At the ML-r²SCAN level, the Al-Mn-Mo compound Al₅MnMo₆ (Immm, orthorhombic) shows a vl of 6.29 km s⁻¹.
According to ML-r²SCAN, the La-Rh-Bi compound La₆RhBi₂ (P-62m, hexagonal) has a vl of 3.11 km s⁻¹.
At the ML-r²SCAN level, NaZnGeO₄H (P2₁2₁2₁, orthorhombic) shows a vl of 5.26 km s⁻¹.
At the ML-r2SCAN+U level, Sr2CoNbO6 (Fm-3m) shows a vl of 7.60 km s⁻¹.
According to ML-r²SCAN, the Ni-Zr-Sn compound Ni₂ZrSn (P4/mmm, tetragonal) has a vl of 5.06 km s⁻¹.
According to ML-r²SCAN, LaPt₂GeGa (P2₁/m, monoclinic) has a vl of 3.77 km s⁻¹.
At the ML-r²SCAN level, AlMgYGeO₆ (Ibca, orthorhombic) shows a vl of 7.90 km s⁻¹.
According to ML-r²SCAN, LiLaO₄H₄ (P2₁2₁2₁, orthorhombic) has a vl of 4.86 km s⁻¹.
At the ML-r²SCAN level, the Sm-Pt-Sn compound SmPtSn (P-62m, hexagonal) shows a vl of 4.05 km s⁻¹.
At the ML-r²SCAN level, SrZn2InGe (Imm2) shows a vl of 4.22 km s⁻¹.
According to ML-r2SCAN+rVV10, ZnAg₂GeTe₄ (I-4, tetragonal) has a vl of 3.43 km s⁻¹.
At the ML-r²SCAN level, YSb₄Mg₄ (P6₃/mmc, hexagonal) shows a vl of 4.07 km s⁻¹.